Estimated by a model fitted to DFT

* cubic TaIr3(100)/monoclinic Ni3Sn4(001) interface: surrogate r2SCAN+rVV10 work of separation 3.85 J/m²
* trigonal SnS2(0001)/SiC(110) [F-43m] interface: surrogate r2SCAN+rVV10 work of separation 0.85 J/m²
* Fm-3m Al(110) on Fd-3m ZrW2(111): surrogate r2SCAN+rVV10 work of separation 4.65 J/m²
* Im-3m Mo(110) on P6/mmm La10Si8O3(10-10): surrogate r2SCAN+rVV10 work of separation 2.98 J/m²
* cubic perovskite-structured KTaO3(110)–Ru(0001) interface: surrogate r2SCAN+rVV10 (remark: this method failed a lab check: a work of adhesion's change between two substrates) work of separation 1.12 J/m²
* bcc Na(110)/tetragonal MnO2(100) interface: surrogate r2SCAN+rVV10 (remark: this method failed a lab check: work of separation) work of separation 1.76 J/m²
* rhombohedral Zr3O(11-23)/stannite Cu2CdSnTe4(001) interface: surrogate r2SCAN+rVV10 (remark: this method failed a lab check: work of separation) work of separation 2.39 J/m²
* rock-salt PaN(100)/hexagonal Be(0001) interface: surrogate r2SCAN+rVV10 work of separation 2.24 J/m²
* tetragonal Mo2B(001)/hexagonal MnAs(10-10) interface: surrogate r2SCAN+rVV10 work of separation 3.29 J/m²
* hexagonal Tm(0001)/trigonal PtS2(0001) interface: surrogate r2SCAN+rVV10 (remark: this method failed a lab check: work of separation) work of separation 3.21 J/m²
* ferroelectric orthorhombic HfO2(100)/tetragonal SrO2(001) interface: surrogate r2SCAN+rVV10 work of separation 1.22 J/m²
* Pm-3m Sc3InN(110) on F-43m CdSe(110): surrogate r2SCAN+rVV10 (remark: this method failed a lab check: work of separation) work of separation 2.16 J/m²
* F-43m SiGe(110) on Pbam Bi2Al4O9(100): surrogate r2SCAN+rVV10 work of separation 1.45 J/m²
* I4/mmm In(001) on P4/nmm SrHCl(001): surrogate r2SCAN+rVV10 (remark: this method failed a lab check: work of separation) work of separation 0.24 J/m²
* TiO2(100) (rutile type)–Pt(111) interface: surrogate r2SCAN+rVV10 (remark: this method failed a lab check: a work of adhesion's change between two substrates) work of separation 0.7 J/m²
* Pnma Sb2Se3(100) on P4/nmm SrTiN2(001): surrogate r2SCAN+rVV10 work of separation 0.48 J/m²
* orthorhombic perovskite SrRuO3(100)/rhombohedral CaPdF6(01-12) interface: surrogate r2SCAN+rVV10 (remark: this method failed a lab check: work of separation) work of separation 2.97 J/m²
* bcc Li(110)/hexagonal ScTe(10-13) interface: surrogate r2SCAN+rVV10 work of separation 1.07 J/m²
* hexagonal Ho(0001)/C15 MgCu2(111) interface: surrogate r2SCAN+rVV10 work of separation 3.16 J/m²
* Im-3m Li(100) on P63/mmc Mg(0001): surrogate r2SCAN+rVV10 work of separation 1.02 J/m²
* Fm-3m NaBr(100) on Pnma SrHfO3(010): surrogate r2SCAN+rVV10 work of separation 1.06 J/m²
* TiAl-terminated antiperovskite-structured Ti3AlC(111)–Ce(111) interface: surrogate r2SCAN+rVV10 (remark: this method has passed no lab check, and failed one on pairs that react) work of separation 2.83 J/m²
* fcc Pd(111)/monoclinic Pt6Si5(001) interface: surrogate r2SCAN+rVV10 work of separation 4.25 J/m²
* Imm2 Cu2SnTe3(101) on I41/a CaMoO4(112): surrogate r2SCAN+rVV10 (remark: this method failed a lab check: work of separation) work of separation 0.45 J/m²
* Li-terminated γ-LiAlO2-structured LiAlO2(101)–Ni(111) interface: surrogate r2SCAN+rVV10 (remark: this method failed a lab check: a work of adhesion's change between two substrates) work of separation 0.82 J/m²
* hexagonal HfB2(10-11)/tetragonal Ba2PbO4(001) interface: surrogate r2SCAN+rVV10 (remark: this method failed a lab check: work of separation) work of separation 1.83 J/m²
* hcp Er(0001)/monoclinic Pt3Si(11-1) interface: surrogate r2SCAN+rVV10 work of separation 4.47 J/m²
* monoclinic CoGe(110)/cubic ZrC(100) interface: surrogate r2SCAN+rVV10 work of separation 2.55 J/m²
* cubic VN(100)/tetragonal FePt(001) interface: surrogate r2SCAN+rVV10 work of separation 3.42 J/m²
* tetragonal Mo2B(001)/rhombohedral BiI3(0001) interface: surrogate r2SCAN+rVV10 (remark: this method failed a lab check: work of separation) work of separation 1.43 J/m²
* R-3m CaGa2As2(11-20) on R-3m KLaTe2(0001): surrogate r2SCAN+rVV10 work of separation 0.4 J/m²
* tetragonal Ti2N(110)/rhombohedral BaSnF6(11-20) interface: surrogate r2SCAN+rVV10 (remark: this method failed a lab check: work of separation) work of separation 3.11 J/m²